Machine-learning estimates, not calculations

AlF₃(01-12)/SrCaSn(100) interface
functional: ML-predicted r2SCAN+rVV10
work of separation: 0.7 J m-2

TaB₂(10-11)/Na₂Te(111) interface
functional: ML-predicted r2SCAN+rVV10
remark: this method failed a lab check: work of separation
work of separation: 0.7 J m-2